Rough figures, taken from calculations and perturbed at random.

Applied to the Zr impurity in Ru at T = 850 K, approximate DFT-r2SCAN gives the ΔE_seg (deepest site) as -0.75 eV.
In this work, the (0/2−) defect level above the top of the valence band for C on B's site next to Mg on B's site in h-BN (P63/mmc) (remark: C_B–Mg_B(-2) has rearranged away from the named sites) at the approximate DFT-HSE06 level is 5.08 eV.
Applied to substitutional Ca on the Hf site complexed with substitutional N on the O site in monoclinic HfO2 (remark: the host may rearrange around Ca_Hf–N_O(+5); Ca_Hf–N_O(+5) may not be converged; the host may rearrange around Ca_Hf–N_O(+4); Ca_Hf–N_O(+4) may not be converged), approximate DFT-r2SCAN gives the (5+/4+) defect level above the top of the valence band as about -0.6 eV.
Note that the approximate DFT-r2SCAN ΔE_seg (deepest site) for the Ir impurity in Au at T = 700 K is 0.25 eV.
For reference, the approximate DFT-HSE06 E_seg (relative to bulk GaN) for Al- or Ga-site Mg at the Al0.25Ga0.75N-on-GaN(0001) interface (2.85×10¹⁴ per cm²) is 0.0 eV.
According to approximate DFT-HSE06, the complex binding energy for Fermi level at the valence band maximum (positive means attraction) for substitutional F on the O site complexed with substitutional Na on the Zn site in ZnO (remark: a level of Na_Zn may be missing) equals about 0.4 eV.
At the approximate DFT-r2SCAN level, the energy for Si-site substitution in the third atomic layer of Si with respect to the main interfacial site for Pb in place of Si at the interface of GaP on Si(001) (1.69×10¹⁴ per cm²) is about 0.02 eV.
When selenium occupying Ge or Si lattice sites at the interface of Si0.75Ge0.25 on (001)-oriented silicon (1.69×10¹⁴ per cm²) (remark: the alloy is an ordered stand-in) is treated with approximate DFT-r2SCAN, the energy change on moving the impurity from the main interface site to a substitutional site in the first silicon atomic layer is about 0.1 eV.
Property: complex binding energy for Mg_Cu[+] + N_O[−] → (Mg_Cu–N_O)[0] (positive means attraction); system: substitutional Mg on the Cu site complexed with substitutional N on the O site in cuprite (Cu2O) (remark: Mg_Cu–N_O(0) has rearranged away from the named sites); approximate DFT-HSE06 value: 0.98 eV.
Applied to NiB(010) [Cmcm] deposited on CdSe(110) [F-43m] (remark: this method failed a lab check: a barrier's change between two metals on one substrate), approximate r²SCAN+rVV10 with HSE06 band edges gives the hole barrier height as about 1.50 eV.
In the approximate DFT-HSE06 description of substitutional Ca on the Al site complexed with substitutional Mg on the Al site in AlN, the complex binding energy for Ca_Al[0] + Mg_Al[0] → (Ca_Al–Mg_Al)[0] (positive means attraction) is about 0.51 eV.
Within the approximate DFT-r2SCAN approximation, the dopant energy difference (Si0.5Ge0.5 interior minus Ge interior) for S substituting for Ge or Si at the interface between Si0.5Ge0.5 and the Ge(001) substrate (1.55×10¹⁴ per cm²) (remark: the alloy is an ordered stand-in) takes the value about -0.3 eV.
Result for C on B's site next to O on N's site in h-BN (P63/mmc), approximate DFT-HSE06 level, complex binding energy for Fermi level in the middle of the gap (positive means attraction): about -1.48 eV.
For the conduction-band edge of Al0.625Ga0.375Sb above that of AlAs0.1875Sb0.8125 for an AlAsSb (Sb fraction 0.8125)/AlGaSb (Al fraction 0.625) heterostructure on InAs(001), the approximate HSE06 with spin–orbit coupling value is about 0.14 eV.
